Neural-network predictions for real and hypothetical materials (not calculations):

La-Ti-Bi compound LaTiBi (space group P4/nmm, no. 129) / ML-r2SCAN / formation energy -0.65 eV per atom
Mn-In-Cu-Rh compound Mn$_{9}$In$_{2}$Cu$_{4}$Rh$_{3}$ (space group Cm, no. 8) / ML-r2SCAN / formation energy -0.19 eV per atom